Rough figures, taken from calculations and perturbed at random.

Next is the Al_Si defect in disilicon dinitride oxide (Cmc2₁), where approximate HSE06 puts the E(0/−) - E_VBM at 0.8 eV.
We consider a Σ19(331) grain boundary in Rh (structure 2, 3× supercell) with H at interstitial site 2 and substitutional O at the tight site, for which the approximate HSE06 (Ansatz, on a learned potential's structure, coarse mesh) segregation energy per point defect is -0.17 eV.
For the (Hf_Al–C_N) defect complex in aluminum nitride, approximate PBE0 gives the E(0/−) - E_VBM as about 6.3 eV.
Result for P substituting for Si in plane 3 (site 1, 4 Si neighbors) at the a-Ti₀.₃₃Si₀.₆₇/Si interface, sample 4, approximate r²SCAN (Ansatz, unrelaxed, k points: 4) level, change in electron barrier height (ΔΦB,n): about -0.7 eV.
Going by approximate r²SCAN+rVV10 with HSE06 band edges, the VBO (MgAl₂Se₄ − In₂Se₃-tet) for an In2Se3-tet/MgAl₂Se₄ van der Waals heterostructure (remark: this method failed a lab check: barrier for holes) should be about 0.24 eV.
System: the (Fᵢ–N_O) defect complex in monoclinic zirconia (P2₁/c) (remark: N_O–F_i(0) can rearrange into a lower defect; N_O–F_i can rearrange into a lower defect); functional: approximate PBE0; E(0/2−) - E_VBM: 2.59 eV.
For the (Hᵢ–Zr_Al) defect complex in alpha-alumina, approximate r2SCAN gives the pair binding energy for Zr_Al⁺ + Hᵢ⁺ ⇌ (Zr_Al-Hᵢ)²⁺ (energy released on pairing) as about -0.4 eV.
The migration energy barrier Em parallel to the (0 0 1) plane for Ti interstitial migration in silicon carbide (P6₃mc, 4H, 2+ charge state, unpaired electrons: 2), according to approximate r2SCAN, is 2.7 eV.
For N_Ge at the GaAs/Ge(001) heterointerface (areal density 0.78 × 10¹⁴ cm⁻²), we find the approximate r2SCAN interface segregation energy E_seg with respect to bulk Ge to be about -0.46 eV.
Approximate HSE06 + spin-orbit coupling puts the CBO (Al₀.₅Ga₀.₅As − AlAs) for the interface of AlAs with Al₀.₅Ga₀.₅As, coherently strained to (001)-oriented GaAs at about 0.34 eV.
As for a SnS₂/WS₂ van der Waals heterostructure (remark: this method failed a lab check: barrier for holes), the VBO (WS₂ − SnS₂) with approximate r²SCAN+rVV10 with HSE06 band edges comes out at 1.9 eV.
What does approximate r2SCAN give for the segregation energy per point defect of a (21-30) grain boundary in Ru with O in hole 2? -2.1 eV.
Approximate PBE0 | Si on Y's site next to interstitial H in cubic Y2O3 (Ia-3) | pair binding energy for Si_Y⁺ + Hᵢ⁺ ⇌ (Si_Y-Hᵢ)²⁺ (energy released on pairing) | 0.6 eV
